Machine-learning estimates, not calculations

ML-predicted r2SCAN+rVV10 run on Tl(0001)/SrSe(100) interface (remark: this method failed a lab check: work of separation) finished: work of separation = 0.49 J/m2
ML-predicted r2SCAN+rVV10 run on YIr2(111)/TbMg(100) interface finished: work of separation = 3.38 J/m2
ML-predicted r2SCAN+rVV10 run on P42/mnm TaO2(110) on C2/m TaAs2(10-1) finished: work of separation = 1.13 J/m2
ML-predicted r2SCAN+rVV10 run on Fm-3m Ir2P(100) on Fm-3m NaCl(100) (remark: this method failed a lab check: work of separation) finished: work of separation = 0.7 J/m2
ML-predicted r2SCAN+rVV10 run on I4/mmm Pt2Si(101) on Fm-3m Rb2PtCl6(100) (remark: this method failed a lab check: work of separation) finished: work of separation = 0.38 J/m2
ML-predicted r2SCAN+rVV10 run on Fm-3m Pb(110) on P3121 GeO2(10-10) (remark: this method failed a lab check: work of separation) finished: work of separation = 1.6 J/m2
ML-predicted r2SCAN+rVV10 run on Fm-3m Co2MnGe(100) on P4/mmm NbIr(101) finished: work of separation = 4.72 J/m2
ML-predicted r2SCAN+rVV10 run on NbAu2(11-20)/MgBr2(0001) interface (remark: this method failed a lab check: work of separation) finished: work of separation = 0.4 J/m2